Estimated by a model fitted to DFT

h-BN (space group P63/mmc), Cd_B substitutional defect and an extra F atom between lattice sites on neighbouring sites by ML-HSE06 -> charge-conserving binding energy for Cd_B(-1) + F_i(-1) → Cd_B–F_i(-2) -0.17 eV
MgO (space group Fm-3m), F on the O sublattice in the first coordination shell of Be substituting for Mg by ML-estimated HSE06 -> binding energy, neutral complex from neutral partners 1.33 eV
polar orthorhombic HfO2, Si in place of one Hf atom beside Re on the Hf site by ML-estimated HSE06 -> binding energy (positive if they attract) (Re_Hf(-2) + Si_Hf(-2) → Re_Hf–Si_Hf(-4)) -0.15 eV
α-Al2O3, Y_Al substitutional defect and one Sn atom in place of a host Al atom on neighbouring sites by ML-HSE06 (remark: shallow levels aren't counted) -> transition level below conduction band (-1/-2) 0.07 eV
tetragonal SnO, nearest-neighbor pair of W replacing a Sn atom and Nb at a Sn site by surrogate HSE06 -> binding energy of the +3 complex -0.4 eV
wurtzite GaN (space group P63mc), N on Ga's site next to a vacancy of N by ML-predicted HSE06 -> binding energy for all-neutral constituents 2.93 eV
Hf0.5Zr0.5O2 in hafnia's polar orthorhombic form, with Hf and Zr in alternate (001) planes, hafnium vacancy next to a fluorine atom at an interstitial site by estimated HSE06 -> binding energy (positive if they attract) (Fermi level at the conduction band's bottom) 0.33 eV
zinc-blende Si0.5Ge0.5 (space group #216), sulfur substitutional on germanium paired with interstitial vanadium, atomically ordered alloy by ML-predicted DFT-HSE06 (remark: shallow levels aren't counted) -> E_CBM - E(1+/0) 0.27 eV
diamond cubic Si (space group Fd-3m), complex of a Mn atom at an interstitial site and a Si_i interstitial by surrogate HSE06 (remark: shallow levels aren't counted) -> ε(0/-1) − E_V 1.13 eV
zinc-blende GaAs, Mg on Ga's site next to interstitial Co by surrogate HSE06 -> binding energy (positive if they attract) (between neutral defects) 1.82 eV
wurtzite BeO, complex of Ta in place of one Be atom and a Fe atom at an interstitial site by ML-HSE06 -> complex binding energy for total charge 0 1.61 eV
4H-SiC, Ti substituting for C beside P on the Si site by estimated HSE06 -> energy gain upon P_Si(+1) + Ti_C(+1) → P_Si–Ti_C(+2) 0.36 eV